About these data: all values are estimated by a machine-learned model of the named method and are neither calculated nor measured. Some random noise has been added.

If you need the interfacial segregation energy (energy at the preferred interface site, taking the semiconductor interior as zero) for the Y5Si3/Ge(001) heterointerface hosting the S-on-Ge substitution (remark: an idealized interface), estimated r2SCAN gives about -3.6 eV.
Entry for the Si-on-Ge substitution at the boundary between Ge(001) and a film of amorphous La0.6Al0.4O1.5 (remark: an idealized interface; a learned potential made the glass): estimated r2SCAN bulk-to-interface transfer energy (dopant energy at the best interface site minus that in the semiconductor) = -1.7 eV.
If estimated r2SCAN is used for interstitial H at the plane of contact between Ca5Ge3 and Ge(001) (remark: an idealized interface), the resulting best-site segregation energy is -1.48 eV.
In this work, the interfacial segregation energy (energy at the preferred interface site, taking the semiconductor interior as zero) for substitutional Ga at the SiGe(001) face beneath a layer of Ca (remark: an idealized interface) at the estimated r2SCAN level is about -0.7 eV.
